Task: estimate the ML-r2SCAN+rVV10 result for Ba$_3$Nb$_2$O$_8$(01$\bar{1}$2) [R$\bar{3}$m] on a barium triselenide (100) [P$\bar{4}$2$_1$m] substrate (remark: this method failed a lab check).
Answer: work of separation 0.66 J/m²

Q: What does ML-r2SCAN+rVV10 give for cadmium diarsenide (110) [I4$_1$22] on a bismuth diselenide (100) [C2/m] substrate (remark: this method failed a lab check)?
A: The work of separation is 0.78 J/m².

Task: estimate the ML-r2SCAN+rVV10 result for tantalum(110) [Im$\bar{3}$m] on an yttrium orthosilicate (20$\bar{1}$) [C2/c] substrate (remark: this method failed a lab check).
Answer: work of separation 1.60 J/m²

Task: estimate the ML-r2SCAN+rVV10 result for I4/mcm Cr5B3(112) on C2/c BiVO4(110) (remark: this method failed a lab check).
Answer: work of separation 2.68 J/m²

Task: estimate the ML-r2SCAN+rVV10 result for Fd-3m La2Zr2O7(110) on Fd-3m MgCu2(110), fit 2 (remark: this method failed a lab check).
Answer: work of separation 1.15 J/m²

Q: What does ML-r2SCAN+rVV10 give for tantalum nitride (100) [Fm$\bar{3}$m] on a copper(I) bromide (110) [F$\bar{4}$3m] substrate (remark: this method failed a lab check)?
A: The work of separation is 1.03 J/m².

Task: estimate the ML-r2SCAN+rVV10 result for IrGe(101) [Pnma] on a LaMg(100) [Pm$\bar{3}$m] substrate, coincidence cell 2 (remark: this method failed a lab check).
Answer: work of separation 3.39 J/m²

Task: estimate the ML-r2SCAN+rVV10 result for RbSmSe$_2$(11$\bar{2}$0) [R$\bar{3}$m] on a barium stannate (100) [Pm$\bar{3}$m] substrate (remark: this method failed a lab check).
Answer: work of separation 1.17 J/m²

Task: estimate the ML-r2SCAN+rVV10 result for P63/mmc Nb2AlC(0001) on P42/mnm SnO2(100), fit 2 (remark: this method failed a lab check).
Answer: work of separation 4.58 J/m²

Task: estimate the ML-r2SCAN+rVV10 result for boron arsenate (100) [I$\bar{4}$] on a Bi$_2$GeTe$_4$(0001) [R$\bar{3}$m] substrate (remark: this method failed a lab check).
Answer: work of separation 0.16 J/m²

Q: What does ML-r2SCAN+rVV10 give for yttrium scandate (110) [Pnma] on a lanthanum oxytelluride (101) [I4/mmm] substrate (remark: this method failed a lab check)?
A: The work of separation is 1.41 J/m².

Task: estimate the ML-r2SCAN+rVV10 result for TaNi$_3$(001) [Pmmn] on a ditellurium pentoxide (100) [P2$_1$] substrate (remark: this method failed a lab check).
Answer: work of separation 2.76 J/m²

Task: estimate the ML-r2SCAN+rVV10 result for TiRu(110) [Pm$\bar{3}$m] on a gallium oxide (100) [C2/m] substrate (remark: this method failed a lab check).
Answer: work of separation 2.06 J/m²

Task: estimate the ML-r2SCAN+rVV10 result for aluminum carbide (0001) [R$\bar{3}$m] on a palladium thiophosphate (0001) [P$\bar{3}$m1] substrate (remark: this method failed a lab check).
Answer: work of separation 0.29 J/m²

Task: estimate the ML-r2SCAN+rVV10 result for zinc chloride (110) [Pna2$_1$] on a germanium(100) [Fd$\bar{3}$m] substrate, coincidence cell 2 (remark: this method failed a lab check).
Answer: work of separation 0.71 J/m²

Q: What does ML-r2SCAN+rVV10 give for P213 FeSi(110) on I-4 Cu2ZnSnS4(100) (remark: this method failed a lab check)?
A: The work of separation is 1.96 J/m².

Task: estimate the ML-r2SCAN+rVV10 result for Pmn21 WTe2(001) on I41/a ZrGeO4(001) (remark: this method failed a lab check).
Answer: work of separation 0.34 J/m²

Task: estimate the ML-r2SCAN+rVV10 result for titanium disilicide (001) [Fddd] on a tin telluride (100) [Fm$\bar{3}$m] substrate (remark: this method failed a lab check).
Answer: work of separation 1.34 J/m²

Q: What does ML-r2SCAN+rVV10 give for Sr$_2$ZnN$_2$(110) [I4/mmm] on a boron arsenide (110) [F$\bar{4}$3m] substrate (remark: this method failed a lab check)?
A: The work of separation is 0.92 J/m².

Task: estimate the ML-r2SCAN+rVV10 result for P63/mmc Ti2GaN(0001) on P63mc GaN(10-10) (remark: this method failed a lab check).
Answer: work of separation 4.00 J/m²

Q: What does ML-r2SCAN+rVV10 give for dinickel silicide (100) [Pnma] on a tetraindium tritelluride (010) [Pnnm] substrate (remark: this method failed a lab check)?
A: The work of separation is 1.52 J/m².

Task: estimate the ML-r2SCAN+rVV10 result for copper(I) bromide (110) [F$\bar{4}$3m] on a CaMg$_2$As$_2$(10$\bar{1}$1) [P$\bar{3}$m1] substrate (remark: this method failed a lab check).
Answer: work of separation 0.58 J/m²

Q: What does ML-r2SCAN+rVV10 give for titanium disilicide (001) [Fddd] on a diplatinum silicide (101) [I4/mmm] substrate (remark: this method failed a lab check)?
A: The work of separation is 3.02 J/m².

Task: estimate the ML-r2SCAN+rVV10 result for YRh$_2$(110) [Fd$\bar{3}$m] on a Bi$_2$Te$_2$S(0001) [R$\bar{3}$m] substrate (remark: this method failed a lab check).
Answer: work of separation 1.82 J/m²

Task: estimate the ML-r2SCAN+rVV10 result for LaCuO$_3$(01$\bar{1}$2) [R$\bar{3}$c] on a potassium zinc fluoride (100) [Pm$\bar{3}$m] substrate (remark: this method failed a lab check).
Answer: work of separation 1.89 J/m²

Task: estimate the ML-r2SCAN+rVV10 result for molybdenum phosphide (10$\bar{1}$0) [P$\bar{6}$m2] on an aluminum fluoride (10$\bar{1}$4) [R$\bar{3}$c] substrate (remark: this method failed a lab check).
Answer: work of separation 0.36 J/m²

Q: What does ML-r2SCAN+rVV10 give for titanium hydride (101) [I4/mmm] on an aluminum antimonide (100) [F$\bar{4}$3m] substrate (remark: this method failed a lab check)?
A: The work of separation is 1.28 J/m².

Task: estimate the ML-r2SCAN+rVV10 result for R3m InSe(0001) on Pnma Pt3Ge2(100) (remark: this method failed a lab check).
Answer: work of separation 0.77 J/m²

Q: What does ML-r2SCAN+rVV10 give for silver(100) [Fm$\bar{3}$m] on a silver aluminum selenide (103) [I$\bar{4}$2d] substrate (remark: this method failed a lab check)?
A: The work of separation is 1.11 J/m².

Q: What does ML-r2SCAN+rVV10 give for R3c BiFeO3(11-20) on P-6m2 NbN(10-12) (remark: this method failed a lab check)?
A: The work of separation is 3.97 J/m².

Task: estimate the ML-r2SCAN+rVV10 result for Fm-3m Fe3Al(100) on I4/mcm BaTe2(112) (remark: this method failed a lab check).
Answer: work of separation 1.76 J/m²

Q: What does ML-r2SCAN+rVV10 give for NdMg$_2$(100) [Fd$\bar{3}$m] on a zinc metatitanate (10$\bar{1}$4) [R$\bar{3}$] substrate (remark: this method failed a lab check)?
A: The work of separation is 1.98 J/m².